Surrogate-model predictions

| Crystal | Symmetry | System | Functional | Remark | Result |
|---|---|---|---|---|---|
| Al₂O₃ (alumina) | R3̄c, rhombohedral | migration of the Sr_Al–V_Al pair, corundum, 4- charge state | estimated HSE06 hybrid DFT | - | migration barrier 2.65 eV |
| GaSb (gallium antimonide) | - | migration of the Ta_Ga–V_Ga pair, 2+ charge state | estimated HSE06 hybrid DFT | - | migration barrier 1.93 eV |
| wurtzite GaN | P63mc | N on Ga's site next to interstitial Ga | surrogate HSE06 hybrid DFT | - | binding energy (positive if they attract) (N_Ga(0) + Ga_i(+3) → N_Ga–Ga_i(+3)) 3.14 eV |
| beta-gallium oxide | - | fluorine–silver defect pair (Fᵢ–Ag_Ga) | ML-predicted HSE06 hybrid DFT | shallow levels aren't counted | transition level above valence band (-1/-2) 2.2 eV |
| monoclinic zirconia | P2₁/c, monoclinic | tungsten–niobium defect pair (WZr–NbZr) | ML-estimated HSE06 hybrid DFT | shallow levels aren't counted | transition level below conduction band (+2/+1) 1.86 eV |
| o-hafnium oxide | Pca2₁, orthorhombic | potassium–tellurium defect pair (Kᵢ–Te_O) | estimated HSE06 hybrid DFT | - | binding energy (positive if they attract) (Te_O(+4) + K_i(+1) → Te_O–K_i(+5)) -0.29 eV |
| diamond cubic Si | Fd-3m | Au on Si's site next to F on Si's site | surrogate HSE06 hybrid DFT | - | binding energy (positive if they attract) (Au_Si(-1) + F_Si(0) → Au_Si–F_Si(-1)) 2.17 eV |
| SiC (silicon carbide) | P6₃mc, hexagonal | Taᵢ diffusion, 4H, 4+ charge state | estimated r2SCAN meta-GGA | - | migration barrier 2.11 eV |
| bixbyite indium oxide | - | nickel–nickel defect pair (Niᵢ–Ni_In) | ML-estimated HSE06 hybrid DFT | - | binding energy (positive if they attract) (Ni_In(-1) + Ni_i(+2) → Ni_In–Ni_i(+1)) 1.45 eV |
| diamond-cubic Ge | Fd-3m | In on Ge's site next to interstitial N | ML-estimated HSE06 hybrid DFT | - | binding energy (positive if they attract) (In_Ge(-1) + N_i(+1) → In_Ge–N_i(0)) 0.75 eV |
| AlN (aluminum nitride) | - | beryllium–hafnium defect pair (Beᵢ–Hf_Al) | ML-HSE06 hybrid DFT | - | binding energy (positive if they attract) (Hf_Al(+1) + Be_i(0) → Hf_Al–Be_i(+1)) 0.74 eV |
| LiTaO₃ (lithium tantalate) | R3c, rhombohedral | Wᵢ diffusion, rhombohedral, neutral charge state | surrogate HSE06 hybrid DFT | - | migration barrier 1.59 eV |
| HfZrO4 | Pc | Be on Hf's site next to La on Zr's site, an ordered alloy | surrogate HSE06 hybrid DFT | - | binding energy (positive if they attract) (Be_Hf(0) + La_Zr(-1) → Be_Hf–La_Zr(-1)) 1.47 eV |
| 2H-molybdenum disulfide | P6₃/mmc, hexagonal | sodium–magnesium defect pair (Naᵢ–Mg_Mo) | ML-estimated HSE06 hybrid DFT | - | binding energy (positive if they attract) (Mg_Mo(-2) + Na_i(+1) → Mg_Mo–Na_i(-1)) 1 eV |
| Cu₂O (cuprous oxide) | Pn3̄m, cubic | nitrogen–vacancy defect pair (Nᵢ–V_O) | ML-HSE06 hybrid DFT | - | binding energy (positive if they attract) (Fermi level at the conduction band's bottom) 0.96 eV |
| zinc-blende SiGe | F-43m | interstitial F next to interstitial O, an ordered alloy | surrogate HSE06 hybrid DFT | - | binding energy (positive if they attract) (F_i(-1) + O_i(0) → F_i–O_i(-1)) 0.48 eV |
| GaAs (gallium arsenide) | - | vacancy–arsenic defect pair (VAs–AsGa) | surrogate HSE06 hybrid DFT | - | binding energy (positive if they attract) (As_Ga(0) + v_As(+1) → As_Ga–v_As(+1)) 1.67 eV |
| β-silicon nitride | - | silicon–silver defect pair (SiN–AgSi) | surrogate HSE06 hybrid DFT | - | binding energy (positive if they attract) (Ag_Si(-3) + Si_N(+1) → Ag_Si–Si_N(-2)) 3.44 eV |
| α-quartz silica | - | fluorine–vacancy defect pair (Fᵢ–V_Si) | ML-HSE06 hybrid DFT | - | binding energy (positive if they attract) (v_Si(0) + F_i(-1) → v_Si–F_i(-1)) 1.7 eV |
| CdTe (cadmium telluride) | - | beryllium–barium defect pair (Beᵢ–Ba_Cd) | ML-HSE06 hybrid DFT | - | binding energy (positive if they attract) (Ba_Cd(0) + Be_i(0) → Ba_Cd–Be_i(0)) 0.13 eV |
| h-boron nitride | - | complex of vanadium in an interstitial position and fluorine incorporated on the nitrogen sublattice | surrogate HSE06 hybrid DFT | - | binding energy (positive if they attract) (F_N(0) + vanadium_i(-1) → F_N–vanadium_i(-1)) 3.92 eV |
| C | Fd-3m | Ti on C's site next to interstitial F | surrogate HSE06 hybrid DFT | shallow levels aren't counted | transition level above valence band (0/-1) 2.03 eV |
| WS₂ (tungsten disulfide) | P6₃/mmc, hexagonal | Pᵢ diffusion, bulk 2H, 3+ charge state | ML-estimated r2SCAN meta-GGA | - | migration barrier 1.39 eV |
| hexagonal La2O3 | P-3m1 | B on La's site next to interstitial N | estimated HSE06 hybrid DFT | - | binding energy (positive if they attract) (B_La(0) + N_i(-1) → B_La–N_i(-1)) 0.9 eV |